Rough figures, taken from calculations and perturbed at random

{"compound": "HfO2", "space_group": "Pca21", "system": "complex of Ti at a site normally held by Hf and interstitial O at nearest-neighbour separation", "method": "approximate HSE06", "complex binding energy, Ti_Hf(-1) + O_i(-2) → Ti_Hf–O_i(-3) [eV]": -0.29}